Estimates, from a fitted model

Columns: ML-estimated electrical resistivity [μΩ cm]; ML-estimated formation enthalpy [eV atom⁻¹]; ML-estimated bulk modulus [GPa]; ML-estimated total thermal conductivity [W/(cm K)]; ML-estimated Debye temperature [K]
tetragonal GaGeNa [P4/nmm] | 410, -0.22, 36, 0.0274, 250
Cu₅Te₃ | 90, -0.15, 70, 0.087, 220
GaGdNi₂Si₂ | 47, -0.70, 130, 0.184, 370
La5Al2Ru3 | 160, -0.45, 72, 0.0161, 190
GeYb₃ | 100, -0.54, 36, 0.0127, 170
AsEuTe₃ | 230, -0.81, 34, 0.0083, 170
Co₂MnS₄ | 606, -0.64, 100, 0.0428, 380
orthorhombic GePtRh [Pnma] | 150, -0.48, 210, 0.059, 260
Al₂ORh₂Tm | 59, -1.59, 170, 0.157, 350
Ni₄Re | 30, -0.03, 240, 0.295, 420
CePRh | 200, -1.37, 110, 0.0278, 270
NdNi9Pt4 [I4/mcm] | 28, -0.25, 190, 0.281, 330
C₄Hf₆ReSi | 75, -0.95, 210, 0.149, 400
LuMnNi | 77, -0.34, 90, 0.125, 270
orthorhombic Ge₃ORu [Cmcm] | 90, -0.58, 130, 0.079, 340
La₂N | 90, -1.07, 68, 0.112, 250